Learned estimates of DFT results for materials that may not exist (not first-principles results):

[ML-r2SCAN with HSE06's shift] amorphous Hf74Al20Zr6 oxynitride with 34% N (remark: a learned potential made the glass; this method failed a lab check): estimated Tauc bandgap E_g = 3.63 eV
[ML-r2SCAN+rVV10] amorphous (ZrO2)0.67(TeO2)0.33 (remark: a learned potential made the glass): formation energy per atom = -2.79 eV/atom
[ML-HSE06 on a learned potential's paths] Mg2InAsN4 (space group Pmn21, No. 31), magnesium vacancy hopping, ion charge: 2, path: the easiest: activation energy for migration = 1.61 eV
[ML-r2SCAN+rVV10] monolayer WSi2N4 on Ag(100): work of adhesion W_adh for rigid separation = 0.43 J/m2